- cubic ZnS (110)/orthorhombic Ta3N5 (001) stack, lattice match 3: ML-r2SCAN+rVV10 with HSE06 band edges valence offset (film less substrate) -0.14 eV
- cubic NaCl (110)/cubic PbTiO3 (100) stack, lattice match 2: ML-r2SCAN+rVV10 with HSE06 band edges valence offset (film less substrate) -1.10 eV
- cubic ZnSe (110)/β-ZrMo2O8 (001) stack: ML-r2SCAN+rVV10 with HSE06 band edges valence offset (film less substrate) 3.07 eV
- P-3m1 CaMg2N2(0001) on P42/mnm SnO2(101): ML-r2SCAN+rVV10 with HSE06 band edges valence offset (film less substrate) 2.31 eV
- tetragonal AgGaS2 (110)/hexagonal BN (0001) stack: ML-r2SCAN+rVV10 with HSE06 band edges valence offset (film less substrate) 0.33 eV
- cubic antiperovskite Ca3PN (110)/rhombohedral Al2O3 (01-12) stack, lattice match 2: ML-r2SCAN+rVV10 with HSE06 band edges valence offset (film less substrate) 4.47 eV
- F-43m AlSb(111)A on P-3c1 Mg4Nb2O9(0001): ML-r2SCAN+rVV10 with HSE06 band edges valence offset (film less substrate) 4.43 eV
- Immm CsS(010) on Immm Li2PdO2(011): ML-r2SCAN+rVV10 with HSE06 band edges valence offset (film less substrate) 0.63 eV
- tetragonal AgGaSe2 (101)/zircon-type NbBO4 (110) stack: ML-r2SCAN+rVV10 with HSE06 band edges valence offset (film less substrate) 3.41 eV
- rhombohedral NaLuS2 (10-14)/orthorhombic Sr3P4 (110) stack: ML-r2SCAN+rVV10 with HSE06 band edges valence offset (film less substrate) -1.49 eV
- SiO2 (101) (P41212)/tetragonal NiSi3P4 (100) stack: ML-r2SCAN+rVV10 with HSE06 band edges valence offset (film less substrate) -4.20 eV
- β-TeO3 (11-20)/orthorhombic LaGaO3 (100) stack: ML-r2SCAN+rVV10 with HSE06 band edges valence offset (film less substrate) -1.04 eV
- Pbam Bi2Al4O9(100) on F-43m SiC(100): ML-r2SCAN+rVV10 with HSE06 band edges valence offset (film less substrate) -1.03 eV
- P42/mnm MgTa2O6(101) on I-42d MgSiAs2(001): ML-r2SCAN+rVV10 with HSE06 band edges valence offset (film less substrate) -3.27 eV
- trigonal La2O2Se (0001)/zircon-type ZrSiO4 (100) stack: ML-r2SCAN+rVV10 with HSE06 band edges valence offset (film less substrate) 2.70 eV
- rhombohedral RbHoO2 (0001)/rhombohedral CsICl2 (01-12) stack: ML-r2SCAN+rVV10 with HSE06 band edges (remark: 4f levels left out) valence offset (film less substrate) 1.94 eV